Surrogate-model predictions

With ML-r2SCAN+rVV10, we obtain for Cm ScAl3N4(010) [wurtzite (11-20)] on Pnnm FeP2(010) an interface separation energy of 2.05 J m-2.
Calculations on Pd(100) covered by Pt(100) with ML-r2SCAN+rVV10 yield an interface separation energy of 4.59 J m-2.
With ML-r2SCAN+rVV10, we obtain for P63/mmc CuScO2(11-22) on P-4m2 Ga2AsP(100) [zincblende (110)] an interface separation energy of 1.18 J m-2.
Calculations on KAlF4(001) covered by RuGe(100) with ML-r2SCAN+rVV10 yield an interface separation energy of 0.31 J m-2.